Neural-network predictions for real and hypothetical materials (not calculations):

At the ML-r²SCAN+rVV10 level, a-Si₆₃Fe₂₇N₁₀ (1.806 g/cm3) (remark: a learned potential made the glass) shows a Young's modulus of 101 GPa. At the ML-r²SCAN+rVV10 level, a-Ge₂₉Te₂₄Se₄₇ (remark: a learned potential made the glass) shows a Young's modulus of 17.1 GPa. According to ML-r²SCAN+rVV10, a-Sb₄₀Te₄₃S₁₇ (remark: a learned potential made the glass) has a Young's modulus of 20.5 GPa. At the ML-r²SCAN+rVV10 level, a-Si₆₂N₃₈ (2.450 g/cm3) (remark: a learned potential made the glass) shows a Young's modulus of 157 GPa. According to ML-r²SCAN+rVV10, a-Ge₃₁Te₁₉S₅₀ (remark: a learned potential made the glass) has a Young's modulus of 18.5 GPa. At the ML-r²SCAN+rVV10 level, amorphous 72Ta₂O₅–28Bi₂O₃ (mol%) (remark: a learned potential made the glass) shows a Young's modulus of 77 GPa. According to ML-r²SCAN+rVV10, amorphous H30B24C29N17 at 2.307 g/cm³ (remark: a learned potential made the glass) has a Young's modulus of 250 GPa. At the ML-r²SCAN+rVV10 level, amorphous Co62Si24Sc14 oxide (remark: a learned potential made the glass) shows a Young's modulus of 92 GPa. At the ML-r²SCAN+rVV10 level, a-Ag₅₈Se₄₂ (remark: a learned potential made the glass) shows a Young's modulus of 37.4 GPa. At the ML-r²SCAN+rVV10 level, a-Ge₂₁Sb₂₉Al₆Se₄₄ (remark: a learned potential made the glass) shows a Young's modulus of 28.1 GPa. At the ML-r²SCAN+rVV10 level, a-As₇Se₅₄Te₃₉ (remark: a learned potential made the glass) shows a Young's modulus of 16.0 GPa. At the ML-r²SCAN+rVV10 level, amorphous 33.3In₂O₃–41.3HfO₂–25.3ZnO (mol%) (remark: a learned potential made the glass) shows a Young's modulus of 115 GPa. According to ML-r²SCAN+rVV10, amorphous C62H12Te14O12 at 2.124 g/cm³ (remark: a learned potential made the glass) has a Young's modulus of 109 GPa. According to ML-r2SCAN meta-GGA, W₅₈Ca₂₂Ag₂₀ amorphous alloy (remark: a learned potential made the glass; the modulus is about 15% above a fully relaxed glass's) has a Young's modulus of 70 GPa. According to ML-r²SCAN+rVV10, a-B₀.₄₃Si₀.₃₉La₀.₁₈O₁.₁₅N₀.₃₆₃ (remark: a learned potential made the glass) has a Young's modulus of 75 GPa. At the ML-r2SCAN meta-GGA level, Co₄₇Mo₁₉Ta₂₄Zr₁₀ amorphous alloy (remark: a learned potential made the glass; the modulus is about 15% above a fully relaxed glass's) shows a Young's modulus of 143 GPa.